Estimates, from a fitted model

The ML-estimated lattice constant a characteristic of hexagonal Al0.2273Ti0.6818O2 (space group P6/mmm) is 4.975 Å.
The ML-estimated lattice constant a characteristic of SrPEr3 (space group P4/nmm) is 8.30 Å.
The ML-estimated lattice constant a characteristic of NdInRh (space group P-62m) is 6.77 Å.